Surrogate-model predictions

Crystal, Space group, System, Theory, Migration barrier [eV]
4H-silicon carbide, -, "diffusion of Si-site In via Si vacancies, q = 0", surrogate r2SCAN meta-GGA, 5.25
TiO2, P42/mnm, "Fe migration by the vacancy mechanism, rutile, on Ti's site, paired with a vacancy of Ti, charge -3", surrogate r2SCAN meta-GGA, 1.82
Y2O3, Ia-3, "S migration by the interstitial mechanism, bixbyite, charge 0", ML-predicted r2SCAN meta-GGA, 1.18
CdTe, F-43m, "Pd migration by the interstitial mechanism, zinc-blende, charge +1", estimated HSE06 hybrid DFT, 0.42
fcc iridium, -, diffusion of Ir-site H via Ir vacancies, estimated r2SCAN meta-GGA, 1.04
Ga2O3, C2/m, "Pd migration by the interstitial mechanism, β-phase, charge +3", ML-estimated HSE06 hybrid DFT, 0.85
rock-salt titanium mononitride, -, diffusion of Ti-site P via Ti vacancies, ML-estimated r2SCAN meta-GGA, 3.64
tetragonal stannous oxide, -, "migration of the Bi interstitial, q = +3", estimated r2SCAN meta-GGA, 1.05
wurtzite beryllia, -, "migration of the As interstitial, q = +1", surrogate r2SCAN meta-GGA, 1.25
SnO2, P42/mnm, "Hf migration by the interstitial mechanism, rutile, charge +2", ML-estimated HSE06 hybrid DFT, 1.69
rhombohedral lanthanum aluminum oxide, -, "migration of the Ga interstitial, q = +1", ML-predicted r2SCAN meta-GGA, 1.21
rock-salt magnesia, -, "diffusion of Mg-site Sr via Mg vacancies, q = -2", surrogate r2SCAN meta-GGA, 2.46